These calculated values have been blurred a little, so none is exact.

According to approximate r2SCAN+rVV10, the work of separation for cubic La2Hf2O7 (110) on a SiC (110) [F-43m] substrate equals 1.1 J/m².
The lowest energy found relative to the nearest pair (charge +2, 3.85 Å apart) obtained with approximate r2SCAN for the Zr–Zr complex (ZrAl–ZrAl) in α-Al2O3 (R-3c, no. 167) is 0.23 eV.
We report the approximate HSE06 transition level below conduction band (-1/-2) for the C–Ta complex (CS–TaW) in 2H-WS2 (P6_3/mmc, no. 194) as 0.17 eV.
Result for the N–Si complex (NO–SiAl) in sapphire (Al2O3) (remark: N_O–Si_Al(+4) may not be converged), approximate HSE06 level, transition level below conduction band (+4/+3): 7.49 eV.
With approximate r2SCAN, the lowest energy found relative to the nearest pair (charge -2, 4.52 Å apart) for the vacancy–vacancy complex (VO–VTi) in rutile TiO2 (remark: sensitive to the host's soft mode) is about 0.86 eV.
Applied to Mo0.5W0.5S2 on HfS2, approximate r2SCAN+rVV10 with HSE06 band edges gives the electron barrier from the lower sheet into the upper as about 1.14 eV.
Applied to I4/mmm NbGa3(001) on Pnma SrHfO3(010) (remark: this method failed a lab check: work of separation), approximate r2SCAN+rVV10 gives the work of separation as about 1.7 J/m².
In the approximate HSE06 description of the Zr–O complex (Zr(Hf)–O(i)) in ferroelectric orthorhombic HfO2, the binding energy (positive if they attract) (between neutral defects) is 0.16 eV.
If approximate r2SCAN is used for vacancy-mediated B diffusion on the Al sublattice in wurtzite AlN (P6_3mc, no. 186, -3 charge state), the resulting upper bound on the migration barrier (in all three dimensions) is 2.29 eV.
Applied to F-43m GaP(110) on Pm-3m Ca3SnO(110), approximate r2SCAN+rVV10 with HSE06 band edges gives the valence offset (film less substrate) as -1.18 eV.
The short answer is that the approximate r2SCAN segregation energy at the deepest site for vanadium in Rh at 800 K is about -0.1 eV.
In the approximate r2SCAN description of the largely disordered Mg/a-Al2O3 interface, with 4.5 O/nm² at the interface (remark: a learned potential made the glass), the unrelaxed work of separation is 2.7 J/m².
In the case of largely disordered La3Zr on amorphous HfSiO4 (remark: a learned potential made the glass), the unrelaxed work of separation from approximate r2SCAN is about 3.71 J/m².
Next is a bilayer with PtSSe on top of MoxW1−xSe2 (x = 0.75) (remark: this method failed a lab check: barrier for holes), where approximate r2SCAN+rVV10 with HSE06 band edges puts the hole barrier from the lower sheet into the upper at 0.17 eV.
For reference, the approximate HSE06 metastable transition level below conduction band (+1/0) for the Si–F complex (Si(Hf)–F(i)) in m-HfO2 (remark: the host may rearrange around Si_Hf–F_i(0); Si_Hf–F_i can rearrange into a lower defect) is about 5.09 eV.
Density functional theory with approximate r2SCAN+rVV10 with HSE06 band edges puts the hole barrier for monolayer GeSe on Td-MoTe2 (remark: this method failed a lab check: a barrier's change between two contacts, against spectra) at 0.0 eV.
The hole barrier from the lower sheet into the upper for MoSTe on MoS2 (remark: this method failed a lab check: barrier for holes), according to approximate r2SCAN+rVV10 with HSE06 band edges, is -2.0 eV.
